Estimated by a model fitted to DFT

crystal	theory	remark	work of separation [J/m2]
Mo2C(010) covered by NbSe2(0001)	surrogate r2SCAN+rVV10	-	2
Si(100) covered by SiSe2(010)	surrogate r2SCAN+rVV10	-	0.4
InP(111)A covered by Co2Si(101)	surrogate r2SCAN+rVV10	this method failed a lab check: work of separation	2.6
V3B2(110) covered by HfB2(0001)	surrogate r2SCAN+rVV10	-	7.2
bcc W(100) covered by TiSe(10-10)	surrogate r2SCAN+rVV10	-	3.5
Ba2HfS4(001) covered by CuCl(110)	surrogate r2SCAN+rVV10	-	0.6
Sr3SiO5(101) covered by Y2SiO5(10-1)	surrogate r2SCAN+rVV10	-	1.5
Pbcn FeAl3Si2(001) on P-6m2 MoC(10-10)	surrogate r2SCAN+rVV10	-	3.4
Au(111) coating on ZnTiO3(0001)	surrogate r2SCAN+rVV10	this method failed a lab check: a work of adhesion's change between two substrates	0.9
Cr2AlC(10-10) covered by hexagonal Co(0001)	surrogate r2SCAN+rVV10	-	2.6
cubic ZrO2(110) covered by NaLuS2(10-14)	surrogate r2SCAN+rVV10	-	1
AlInP2(100) [zincblende (110)] covered by Fe3Si(110)	surrogate r2SCAN+rVV10	this method failed a lab check: work of separation	2.4